Estimates, from a fitted model

Columns: ML-estimated thermal conductivity λ [W/(m K)]; ML-estimated characteristic Debye temperature [K]; ML-estimated average volume per atom [Å³ per atom]; ML-estimated formation enthalpy [eV atom⁻¹]; ML-estimated highest phonon frequency [cm⁻¹]
Nd2 Pb2 S7 is 0.76 236 23.8 -1.3 360
Ca0.9Mg0.1CO3 is 2.43 502 11.62 -2.5 1500
Eu0.05Nd2.95Ga5O12 is 6.1 504 12.33 -2.9 760
Rb0.675Cs0.075Ag0.2GaTe2 is 0.60 149 34.5 -0.72 240
Nd3 O7 P1 is 1.61 414 13.82 -3.6 970
In5Nd3O17P2 is 2.04 399 12.97 -2.7 1000
AlTa2S6 is 3.87 260 19.94 -1.2 480
Al2 Na2 O1 Sb2 is 1.97 250 22.3 -1.0 570
Eu1 O8 Rb1 S2 is 2.95 310 13.79 -2.3 1200
Nd0.01Dy0.99VO4 is 7.7 417 13.42 -3.2 890
Al1 Li1 S2 is 10.4 420 19.69 -1.5 470
Ba1 C1 Co3 Nb6 O21 is 1.69 444 12.18 -2.5 1100
K6SrO4 is 1.73 302 20.9 -1.6 310
YbYO3 is 4.39 439 13.86 -3.9 630
Sr2Eu4WO11 is 2.35 370 14.29 -3.3 720
AsCaHMnO5 (space group P212121) is 2.02 431 11.74 -2.1 1700
Mo5 O17 Rb4 is 1.79 219 17.48 -2.1 990
As1 Cu3 Se3 (space group Pnma, no. 62) is 0.63 180 20.0 -0.19 260
Ag2 Ca1 Se4 Sn1 is 0.462 161 25.7 -0.74 250
K3 Nb1 Se4 is 0.93 156 32.5 -1.2 310
CdSiSb2 is 4.68 223 29.2 -0.03 330
Cu3 Mg1 Se4 is 10.2 225 21.4 -0.46 270
Ir4 Ti2 Tm1 is 10.0 293 16.05 -0.8 290
Cd0.75Zn0.25Te is 2.62 173 31.9 -0.52 170